ML-r²SCAN with HSE06's shift predicts that a-Zr0.63Ta0.37O2.19 (remark: a learned potential made the glass; this method failed a lab check) has an estimated Tauc gap of 4.84 eV.
ML-r²SCAN with HSE06's shift predicts that a-S0.43Te0.34Ge0.23 (remark: a learned potential made the glass; this method failed a lab check) has an estimated Tauc gap of 1.04 eV.
ML-r²SCAN with HSE06's shift predicts that a-Ge0.45S0.32Se0.23 (remark: a learned potential made the glass; this method failed a lab check) has an estimated Tauc gap of 1.22 eV.
ML-r²SCAN with HSE06's shift gives amorphous Ge5Bi44In51 (remark: a learned potential made the glass; this method failed a lab check) an estimated Tauc gap of 0.67 eV.
ML-r²SCAN with HSE06's shift predicts that amorphous Al59Si29Ni12 oxide (remark: a learned potential made the glass; this method failed a lab check) has an estimated Tauc gap of 5.04 eV.
ML-r²SCAN with HSE06's shift predicts that a-Nb0.43Hf0.33Ti0.24O2.21 (remark: a learned potential made the glass; this method failed a lab check) has an estimated Tauc gap of 4.20 eV.
ML-r²SCAN with HSE06's shift predicts that a-Hf0.44Nb0.25Al0.23Si0.08O2.01 (remark: a learned potential made the glass; this method failed a lab check) has an estimated Tauc gap of 4.44 eV.
ML-r²SCAN with HSE06's shift gives amorphous silicon boron oxynitride (B/(Si+B) = 0.17, N/(N+O) = 0.59) (remark: a learned potential made the glass; this method failed a lab check) an estimated Tauc gap of 4.88 eV.
ML-r²SCAN with HSE06's shift predicts that glassy Al$_{0.63}$Hf$_{0.15}$Nb$_{0.15}$Ta$_{0.07}$O$_x$ (remark: a learned potential made the glass; this method failed a lab check) has an estimated Tauc gap of 4.48 eV.
ML-r²SCAN with HSE06's shift gives amorphous Ta34Nb31La25Ti10 oxide (remark: a learned potential made the glass; this method failed a lab check) an estimated Tauc gap of 4.46 eV.
ML-r²SCAN with HSE06's shift gives amorphous Si68Al19B13 oxide (remark: a learned potential made the glass; this method failed a lab check) an estimated Tauc gap of 7.19 eV.
ML-r²SCAN with HSE06's shift predicts that amorphous magnesium hafnium phosphorus oxynitride (Hf/(Mg+Hf+P) = 0.3, P/(Mg+Hf+P) = 0.13, N/(N+O) = 0.19) (remark: a learned potential made the glass; this method failed a lab check) has an estimated Tauc gap of 4.49 eV.
ML-r²SCAN with HSE06's shift predicts that a-Mg0.61La0.22Si0.17O1.28 (remark: a learned potential made the glass; this method failed a lab check) has an estimated Tauc gap of 5.56 eV.
ML-r²SCAN with HSE06's shift predicts that amorphous Si57B35Al8 oxynitride with 23% N (remark: a learned potential made the glass; this method failed a lab check) has an estimated Tauc gap of 5.74 eV.
ML-r²SCAN with HSE06's shift gives a-Al0.41Y0.27W0.21In0.11O1.81 (remark: a learned potential made the glass; this method failed a lab check) an estimated Tauc gap of 4.36 eV.
ML-r²SCAN with HSE06's shift predicts that amorphous N64Si22B14 oxynitride with 14% N (remark: a learned potential made the glass; this method failed a lab check) has an estimated Tauc gap of 4.29 eV.
ML-r²SCAN with HSE06's shift predicts that amorphous Ba64Zr36 oxide (remark: a learned potential made the glass; this method failed a lab check) has an estimated Tauc gap of 4.71 eV.
ML-r²SCAN with HSE06's shift predicts that a-Hf0.57Ti0.25Si0.18O2 (remark: a learned potential made the glass; this method failed a lab check) has an estimated Tauc gap of 4.37 eV.
ML-r²SCAN with HSE06's shift gives amorphous Pb78Mo22 oxide (remark: a learned potential made the glass; this method failed a lab check) an estimated Tauc gap of 3.09 eV.
ML-r²SCAN with HSE06's shift predicts that a-Si0.58Ti0.26B0.16O1.92 (remark: a learned potential made the glass; this method failed a lab check) has an estimated Tauc gap of 4.85 eV.
ML-r²SCAN with HSE06's shift gives amorphous Ge15Ag11Nb49Se25 (remark: a learned potential made the glass; this method failed a lab check) an estimated Tauc gap of 2.16 eV.
ML-r²SCAN with HSE06's shift predicts that amorphous Si67La18Ti12Ge3 oxide (remark: a learned potential made the glass; this method failed a lab check) has an estimated Tauc gap of 4.79 eV.
ML-r²SCAN with HSE06's shift gives amorphous Ge12Ga17S52Se19 (remark: a learned potential made the glass; this method failed a lab check) an estimated Tauc gap of 1.94 eV.
ML-r²SCAN with HSE06's shift gives a-Ta0.54Hf0.3Nb0.16O2.35 (remark: a learned potential made the glass; this method failed a lab check) an estimated Tauc gap of 4.51 eV.
ML-r²SCAN with HSE06's shift predicts that a-Al0.85Hf0.09Zr0.06O1.57 (remark: a learned potential made the glass; this method failed a lab check) has an estimated Tauc gap of 5.78 eV.
ML-r²SCAN with HSE06's shift gives a-Te0.66Sb0.29Hf0.05 (remark: a learned potential made the glass; this method failed a lab check) an estimated Tauc gap of 0.70 eV.
ML-r²SCAN with HSE06's shift gives amorphous aluminum zirconium silicon oxynitride (Zr/(Al+Zr+Si) = 0.1, Si/(Al+Zr+Si) = 0.05, N/(N+O) = 0.5) (remark: a learned potential made the glass; this method failed a lab check) an estimated Tauc gap of 3.99 eV.
ML-r²SCAN with HSE06's shift gives amorphous As25Te34S41 (remark: a learned potential made the glass; this method failed a lab check) an estimated Tauc gap of 0.97 eV.
ML-r²SCAN with HSE06's shift predicts that amorphous Si84B16 oxynitride with 40% N (remark: a learned potential made the glass; this method failed a lab check) has an estimated Tauc gap of 5.25 eV.
ML-r²SCAN with HSE06's shift predicts that amorphous Ge13Sb14Te73 (remark: a learned potential made the glass; this method failed a lab check) has an estimated Tauc gap of 0.55 eV.
ML-r²SCAN with HSE06's shift predicts that a-Zr0.41Ta0.32Hf0.27O2.16 (remark: a learned potential made the glass; this method failed a lab check) has an estimated Tauc gap of 4.88 eV.
ML-r²SCAN with HSE06's shift gives amorphous Sb35Ge32S33 (remark: a learned potential made the glass; this method failed a lab check) an estimated Tauc gap of 0.43 eV.